{"compound": "Zr18La11.6Ti5.6O64.7 glass", "method": "ML-r2SCAN+rVV10", "remark": "a learned potential made the glass", "elastic modulus [GPa]": 111}
{"compound": "amorphous Fe67Ti33 oxynitride with 31% N", "method": "ML-DFT-r2SCAN", "remark": "a learned potential made the glass", "static dielectric constant": 22.8}
{"compound": "AuBaAs (10-12) surface", "space_group": "P63/mmc", "method": "ML-r2SCAN+rVV10", "vacuum work function [eV]": 3.08}
{"compound": "CaPdGe", "space_group": "P42", "system": "Pd and Ge on each other's sites, charge: 0", "method": "ML-DFT-r2SCAN", "energy cost of swapping two nearby atoms [eV]": 1.40}
{"compound": "trigonal La2O2Se(01-11)/tetragonal Ca4As2O(001)", "method": "ML-r2SCAN+rVV10", "remark": "this method failed a lab check", "interface separation energy [J m⁻²]": 0.79}
{"compound": "TaFeCdCaO6 (2-1-16) surface", "space_group": "R3", "system": "from the bulk band edges", "method": "ML-DFT-HSE06", "ionization potential (IP) [eV]": 7.46}
{"compound": "InxAl1−xAs (x = 0.875)/In0.625Al0.25Ga0.125As heterostructure, strained to ZnS0.375Te0.625 (110)", "method": "ML-HSE06+SOC", "remark": "this method failed a lab check", "valence-band edge of In0.875Al0.125As above that of In0.625Al0.25Ga0.125As [eV]": 0.15}
{"compound": "Bi3AmGd4Cl24", "space_group": "P4mm", "method": "ML-r2SCAN+U+rVV10", "m_h [mₑ]": 14.9}